Surrogate-model predictions

[ML-predicted r²SCAN+rVV10] interface between lead(001) and diniobium carbide (0001) (remark: this method has passed no lab check, and failed one on pairs that react): work of separation W_sep = 2.56 J/m²
[ML-predicted r²SCAN+rVV10] niobium monoxide (110)/ruthenium(10-10) interface: work of separation W_sep = 3.11 J/m²